Sr$_3$Ga$_2$P$_4$ (Pnnm, No. 58) / ML-r²SCAN / band gap pressure coefficient: -1 meV/GPa
Y$_5$Ga$_2$O$_{12}$ (P1, No. 1) / ML-r²SCAN+U / band gap pressure coefficient: -3 meV/GPa
Fe3Co2Sb3As19Pt3 (P1) / ML-r²SCAN / band gap pressure coefficient: 9 meV/GPa
Ba$_3$ZnHfO$_6$ (R3, No. 146) / ML-r²SCAN+U / band gap pressure coefficient: 32 meV/GPa
Sr$_2$AgInO$_4$ (P4/mmm, No. 123) / ML-r²SCAN / band gap pressure coefficient: 27 meV/GPa
scandium oxyhydroxide (Pnma, No. 62) / ML-r²SCAN+U / band gap pressure coefficient: 16 meV/GPa
SrIrF$_5$ (C2/c, No. 15) / ML-r²SCAN / band gap pressure coefficient: 29 meV/GPa
CaZnMn$_3$Ge$_5$O$_{15}$ (P$\bar{1}$, No. 2) / ML-r²SCAN+U / band gap pressure coefficient: -15 meV/GPa
V$_3$AsO$_9$ (Cc, No. 9) / ML-r²SCAN / band gap pressure coefficient: -68 meV/GPa
ScSnF5 (Immm) / ML-r²SCAN / band gap pressure coefficient: -94 meV/GPa
C12H10NiKN10 (C2/c) / ML-r²SCAN+rVV10 / band gap pressure coefficient: -28 meV/GPa
AuScO$_2$ (P6$_3$/mmc, No. 194) / ML-r²SCAN / band gap pressure coefficient: -7 meV/GPa
Mn$_2$Sn$_2$O$_9$ (P2$_1$/c, No. 14) / ML-r²SCAN / band gap pressure coefficient: 7 meV/GPa
Mn$_5$Cu$_5$O$_{14}$F$_2$ (P1, No. 1) / ML-r²SCAN+U / band gap pressure coefficient: 4 meV/GPa
Ca$_3$HfO$_5$ (Pbca, No. 61) / ML-r²SCAN / band gap pressure coefficient: 9 meV/GPa
Fe2GaP3O12 (P63/m) / ML-r²SCAN+U / band gap pressure coefficient: 24 meV/GPa
ditellurium pentoxide (P2$_1$/c, No. 14) / ML-r²SCAN+rVV10 / band gap pressure coefficient: 28 meV/GPa
HoCrSe$_3$ (Pnma, No. 62) / ML-r²SCAN+U (remark: 4f levels left out) / band gap pressure coefficient: -16 meV/GPa
Mg4MnS5 (Cm) / ML-r²SCAN / band gap pressure coefficient: 16 meV/GPa
Se$_2$H$_7$O$_2$V$_3$ (P$\bar{1}$, No. 2) / ML-r²SCAN+rVV10 / band gap pressure coefficient: -17 meV/GPa
double perovskite LiNd$_2$OsO$_6$ / ML-r²SCAN (remark: 4f levels left out) / band gap pressure coefficient: -13 meV/GPa
SrGaNbO$_5$ (C2/c, No. 15) / ML-r²SCAN / band gap pressure coefficient: 19 meV/GPa
H$_{17}$C$_{35}$N$_8$O$_8$F$_5$ (P1, No. 1) / ML-r²SCAN+rVV10 / band gap pressure coefficient: -48 meV/GPa
MnGa$_2$IrO$_8$ (Cmmm, No. 65) / ML-r²SCAN+U / band gap pressure coefficient: -3 meV/GPa
Ca$_3$SbP (P2$_1$/c, No. 14) / ML-r²SCAN+rVV10 / band gap pressure coefficient: -4 meV/GPa
Li$_3$Fe$_2$WO$_{12}$ (C2/c, No. 15) / ML-r²SCAN / band gap pressure coefficient: -6 meV/GPa
Sn$_3$P$_4$ (P$\bar{4}$3m, No. 215) / ML-r²SCAN / band gap pressure coefficient: -21 meV/GPa
K$_3$TlCl$_4$ (P2$_1$3, No. 198) / ML-r²SCAN / band gap pressure coefficient: -65 meV/GPa
potassium tetrafluorocuprate(II) (P2$_1$/c, No. 14) / ML-r²SCAN / band gap pressure coefficient: -24 meV/GPa
Na$_2$NiSiO$_4$ (Pc, No. 7) / ML-r²SCAN / band gap pressure coefficient: 16 meV/GPa
Cu$_3$VO$_6$ (C2/c, No. 15) / ML-r²SCAN / band gap pressure coefficient: -9 meV/GPa